# Values estimated by a neural network for known or invented materials (not first-principles results)

Calculations on the GaAs–In0.1875Al0.3125Ga0.5P heterointerface, strained to GaAs (110) with ML-HSE06+SOC (remark: this method failed a lab check) yield an Ev(GaAs) - Ev(In0.1875Al0.3125Ga0.5P) of 0.6 eV.
With ML-r2SCAN, we obtain for a BiY/ZrO2 gate stack (remark: a learned potential made the glass; this method failed a lab check) an EWF of 3.5 eV.